Surrogate-model predictions for real and hypothetical materials (not calculations).

We ran ML-DFT (r2SCAN) on Sc2Pt2Zn (P4/mbm, #127) and found that its elastic constant C33 is 158 GPa.
We ran ML-r2SCAN+rVV10 on P4/ncc Sr3SiO5(110) grown on Pbcn Mo2C(010) and found that its shortest distance across the interface is 1.98 Å.
We ran ML-DFT (r2SCAN) on Zr3Rh2CuZn3 (P-62m, #189) and found that its ρλ product along the least favorable axis is 23.3 ×10⁻¹⁶ Ω m².
We ran ML-DFT (r2SCAN) on BAu3 (C2/m, #12) and found that its DOS at the Fermi level is 0.212 per eV per atom.